Estimates, from a fitted model

Columns: ML-estimated band-gap energy [eV]; ML-estimated hardness H [gigapascals]; ML-estimated high-frequency relative permittivity; ML-estimated Debye temperature [kelvins]
Ru0.92Rh0.08S1.96 1.28 17 13.8 532
Cu0.53Ni0.054Fe0.486Cr2.05Se4 0.56 3.4 12.7 269
CaVNO2 [Pm-3m] 1.54 7.6 6.2 521
Na0.9Ag0.1Cl 5.86 0.33 2.35 281
Ba3Er2(AsS4)4 2.47 2.0 5.2 229
CsNb3Se2O12 3.48 4.6 4.26 321
Zr0.94Sn0.06Se2 1.05 1.8 10.0 216
In0.3P0.5Ga0.5As0.7 1.06 5.0 11.6 291